Surrogate-model predictions for real and hypothetical materials.

- tin (Sn) [I41/amd, no. 141], single palladium impurity atom: ML-r2SCAN dissolution energy from the elemental solute -0.5 eV
- hcp molybdenum, single copper impurity atom: ML-r2SCAN+rVV10 dissolution energy from the elemental solute 1.0 eV
- antimony (Sb) [R-3m, no. 166], single rhodium impurity atom: ML-r2SCAN+rVV10 dissolution energy from the elemental solute 0.2 eV
- platinum (Pt) [Fm-3m, no. 225], single indium impurity atom: ML-r2SCAN dissolution energy from the elemental solute -1.7 eV